Crystal & Functional & Remark & E$_v$(Ba$_{0.5}$Ca$_{0.5}$HfO$_3$) - E$_v$(Ba$_{0.5}$Sr$_{0.5}$HfO$_3$) [eV] \\
\hline
Ba$_{0.5}$Ca$_{0.5}$HfO$_3$–Ba$_{0.5}$Sr$_{0.5}$HfO$_3$ heterointerface on a (001) KTa$_{0.5}$Nb$_{0.5}$O$_3$ substrate & an ML model of a dielectric-dependent hybrid+SOC & this method failed a lab check & 0.0 \\